Machine-learning estimates, not calculations

According to ML-HSE06, the Ba_Zr-S_O pair in monoclinic ZrO2 (P21/c) has a binding energy of the neutral pair of 2.5 eV.
According to ML-predicted HSE06, a Cu atom at an interstitial site next to interstitial Cu in zinc-blende CdTe has a fixed-charge binding energy (q = 0) of -0.08 eV.
According to ML-predicted HSE06, the Cu_Hf substitutional defect and the Ba_Hf substitutional defect on neighbouring sites in monoclinic HfO2 (P21/c) has a charge-conserving binding energy for Ba_Hf(-2) + Cu_Hf(-2) → Ba_Hf–Cu_Hf(-4) of 0.13 eV.
According to ML-HSE06, substitutional Cd on the Ga site and substitutional Hf on the Ga site on neighbouring sites in monoclinic Ga2O3 has a binding energy at E_F = the conduction band's bottom of 0.53 eV.
According to ML-estimated HSE06, Mg on Si's site next to Mo on Si's site in diamond cubic Si (Fd-3m) has a binding energy for E_F pinned at the conduction band's bottom of 1.36 eV.
According to ML-estimated HSE06, the nearest-neighbour pair of Y occupying one Si site and the Ge-on-Si substitution in low quartz (SiO2) has a complex binding energy for total charge +2 of 0.28 eV.
At the surrogate HSE06 level, a single C atom replacing O next to Si at a site normally held by Y in cubic Y2O3 shows a binding energy of the neutral pair of 3.71 eV.
At the ML-predicted HSE06 level, the I-on-N substitution and a single C interstitial side by side in wurtzite AlN shows a pair binding energy (I_N(+2) + C_i(+1) → I_N–C_i(+3)) of -1.09 eV.
At the ML-estimated HSE06 level, Ca on In's site next to interstitial H in bixbyite In2O3 shows a charge-neutral pair binding energy of 2.73 eV.
According to estimated HSE06, Mn on Ga's site next to Mn on Ga's site in wurtzite GaN has an energy released by the reaction Mn_Ga(0) + Mn_Ga(+1) → Mn_Ga–Mn_Ga(+1) of 0.55 eV.
According to surrogate HSE06, Li substituting for Ga in the first coordination shell of the Cd_Ga substitutional defect in zinc-blende GaP has a defect-pair binding energy for Cd_Ga(-1) + Li_Ga(-2) → Cd_Ga–Li_Ga(-3) of -0.67 eV.
According to ML-predicted HSE06, As occupying one P site next to a single Ta atom replacing In in ZB InP has an energy lowering upon pairing, As_P(0) + Ta_In(+1) → As_P–Ta_In(+1) of 0.13 eV.